Values estimated by a neural network for materials that may not exist:

* Ba6Ca2AlSn5Au3 [P2]: ML-r²SCAN G-modulus 18.2 GPa
* Ca1 Sb1 Sr4 [I4_1/amd]: ML-r²SCAN G-modulus 11.3 GPa
* Cu1 Ga1 Ti6 [Pmna]: ML-r²SCAN G-modulus 56 GPa
* Rh4 Y5 [Pnma]: ML-r²SCAN G-modulus 26.9 GPa
* ordered CaAl0.25In0.75 [I4/mcm]: ML-r²SCAN G-modulus 21.9 GPa
* Ir9 Pd16 Sr9 Zn5 [Cmcm]: ML-r²SCAN G-modulus 39.2 GPa
* Cu1 Pd1 Rh1 Zn1 [F-43m]: ML-r²SCAN G-modulus 54 GPa
* Ag1 Bi1 S3 Sb1 [P2]: ML-r²SCAN G-modulus 11.0 GPa
* Ge1 Pt2 S1 Si2 [P3m1]: ML-r²SCAN G-modulus 32.8 GPa
* Cl8 Na5 V1 [P4_2]: ML-r2SCAN+U+rVV10 G-modulus 11.4 GPa
* Li3Fe4As4 [P4mm]: ML-r²SCAN G-modulus 27.3 GPa
* P1 Se1 Te2 Y4 [P2/m]: ML-r2SCAN+rVV10 G-modulus 46.3 GPa